Estimated by a model fitted to DFT

crystal & space group & system & method & remark & result \\
\hline
α-aluminium oxide & - & defect pair of a nitrogen substitutional on oxygen and a scandium substitutional on aluminum (NO–ScAl) & surrogate DFT-HSE06 & shallow levels aren't counted & trap level E_t − E_v (4+/3+) 0.38 eV \\
alpha-quartz SiO2 & P3221 & P on O's site next to Y on Si's site & ML-estimated DFT-HSE06 & shallow levels aren't counted & trap level E_t − E_v (3+/2+) 1.27 eV \\
C (carbon) & Fd-3m, No. 227 & gallium-vacancy complex (GaC–VC) & ML-predicted DFT-HSE06 & shallow levels aren't counted & trap level E_t − E_v (+/0) 0.52 eV \\
HfO2 & Pca21 & In on Hf's site next to N on O's site & ML-estimated DFT-HSE06 & shallow levels aren't counted & trap level E_t − E_v (−/2−) 2.23 eV \\